Surrogate-model predictions

{"compound": "θ-Al2O3", "system": "complex of F substituting for O and a Sn_Al substitution", "method": "estimated HSE06", "remark": "shallow levels aren't counted", "transition level above valence band (+2/0) [eV]": 3.87}
{"compound": "diamond cubic Si", "space_group": "Fd-3m", "system": "interstitial N atom directly beside the Cr interstitial", "method": "ML-HSE06", "remark": "shallow levels aren't counted", "energy of the +1/0 transition above the valence band top [eV]": 0.42}
{"compound": "monoclinic HfO2", "space_group": "P21/c", "system": "Zr occupying one Hf site and a single Co interstitial side by side", "method": "ML-HSE06", "remark": "shallow levels aren't counted", "+1/0 thermodynamic level (from VBM) [eV]": 4.05}
{"compound": "wurtzite AlN", "system": "complex of the La-on-Al substitution and B at a site normally held by Al at nearest-neighbour separation", "method": "ML-predicted HSE06", "remark": "shallow levels aren't counted", "(+2/+1) level measured from the valence band maximum [eV]": 0.03}
{"compound": "α-quartz SiO2", "space_group": "P3221", "system": "P_Si-Cu_i complex", "method": "ML-predicted HSE06", "remark": "shallow levels aren't counted", "ε(+2/0) above the valence band maximum [eV]": 3.85}
{"compound": "antiferrodistortive SrTiO3", "system": "magnesium on the strontium site paired with zirconium substituting for strontium", "method": "ML-estimated HSE06", "remark": "shallow levels aren't counted", "+2/+1 level, VBM-referenced [eV]": 3.28}
{"compound": "diamond", "system": "In-on-C substitution with the N-on-C substitution as its nearest neighbour", "method": "ML-HSE06", "remark": "shallow levels aren't counted", "transition level above valence band (0/-1) [eV]": 4.72}
{"compound": "h-BN", "space_group": "P63/mmc", "system": "complex of an interstitial Fe atom and substitutional N on the B site at nearest-neighbour separation", "method": "ML-predicted HSE06", "remark": "shallow levels aren't counted", "ε(+1/0) above the valence band maximum [eV]": 2.49}
{"compound": "rhombohedral LaAlO3", "system": "nearest-neighbor pair of silicon replacing an aluminum atom and lithium replacing an aluminum atom", "method": "estimated HSE06", "remark": "shallow levels aren't counted", "E(+1/0) − E_VBM [eV]": 0.78}
{"compound": "2H-WSe2", "system": "nearest-neighbour configuration of the Na-on-W substitution and substitutional Sc on the W site", "method": "surrogate HSE06", "remark": "shallow levels aren't counted", "-1/-2 level relative to the VBM [eV]": 0.82}
{"compound": "monoclinic ZrO2", "space_group": "P21/c", "system": "substitutional Ba on the Zr site next to one F atom in place of a host O atom", "method": "estimated HSE06", "remark": "shallow levels aren't counted", "position of the +1/-1 level above the VBM [eV]": 1.44}
{"compound": "β-Si3N4", "system": "nearest-neighbour configuration of Sb substituting for Si and the Hf_Si substitutional defect", "method": "ML-predicted HSE06", "remark": "shallow levels aren't counted", "-2/-3 charge-state transition energy above the VBM [eV]": 5.15}
{"compound": "B4 ZnO", "system": "zirconium substituting for zinc paired with a vacant oxygen site", "method": "estimated HSE06", "remark": "shallow levels aren't counted", "ε(+4/+2) − E_V [eV]": 0.85}
{"compound": "Si2N2O", "space_group": "Cmc21", "system": "nearest-neighbour configuration of Y at a site normally held by Si and one Cr atom in an interstitial position", "method": "ML-HSE06", "remark": "shallow levels aren't counted", "ε(0/-1) above the valence band maximum [eV]": 4.45}
{"compound": "2H-MoS2", "space_group": "P63/mmc", "system": "nearest-neighbor pair of a S vacancy and a Sr_Mo substitution", "method": "ML-predicted HSE06", "remark": "shallow levels aren't counted", "(-1/-2) level measured from the valence band maximum [eV]": 0.96}
{"compound": "crystalline InGaZnO4, with Ga and Zn ordered in rows", "system": "Sr occupying one Ga site directly beside one W atom in place of a host In atom", "method": "ML-predicted HSE06", "remark": "shallow levels aren't counted", "thermodynamic +2/+1 level above the valence band [eV]": 2.36}
{"compound": "litharge-type SnO", "system": "complex of Cl replacing an O atom and a V_O vacancy", "method": "estimated HSE06", "remark": "shallow levels aren't counted", "transition level above valence band (+3/+1) [eV]": 0.09}
{"compound": "4H-SiC", "system": "one Pd atom in place of a host Si atom as a nearest neighbour of B substituting for Si", "method": "ML-HSE06", "remark": "shallow levels aren't counted", "energy of the -1/-2 transition above the valence band top [eV]": 1.61}
{"compound": "Hf0.5Zr0.5O2 in hafnia's polar orthorhombic form, with Hf and Zr in alternate (001) planes", "system": "nearest-neighbour pair of the S_O substitutional defect and the Si_Hf substitutional defect", "method": "ML-estimated HSE06", "remark": "shallow levels aren't counted", "ε(+2/0) above the valence band maximum [eV]": 2.27}
{"compound": "CuAu-I ordered InGaAs2", "space_group": "P-4m2", "system": "V_Ga defect paired with the Co interstitial at nearest-neighbour distance, an ordered alloy", "method": "surrogate HSE06", "remark": "shallow levels aren't counted", "E(0/-1) − E_VBM [eV]": 0.15}
{"compound": "hexagonal La2O3", "space_group": "P-3m1", "system": "Cl on O's site next to F on O's site", "method": "ML-estimated HSE06", "remark": "shallow levels aren't counted", "thermodynamic charge transition level (0/-1) from the valence band [eV]": 5.02}
{"compound": "bixbyite In2O3", "system": "As occupying one O site immediately neighbouring S substituting for O", "method": "ML-predicted HSE06", "remark": "shallow levels aren't counted", "transition level above valence band (+5/+3) [eV]": 0.94}
{"compound": "cubic InP", "space_group": "F-43m", "system": "B_In-O_P complex", "method": "ML-estimated HSE06", "remark": "shallow levels aren't counted", "position of the +1/0 level above the VBM [eV]": 1.22}
{"compound": "diamond-cubic Ge", "system": "Be on Ge's site next to Y on Ge's site", "method": "surrogate HSE06", "remark": "shallow levels aren't counted", "energy of the -1/-2 transition above the valence band top [eV]": 0.28}